Al$_2$CaGe$_2$N$_6$Sr (space group P1, triclinic)
functional: ML-DFT (r2SCAN)
electronic permittivity by r2SCAN: 4.78

K$_2$O$_4$Pd$_3$ (space group Fddd, orthorhombic)
functional: ML-r2SCAN and r2SCAN+rVV10
electronic permittivity: 5.36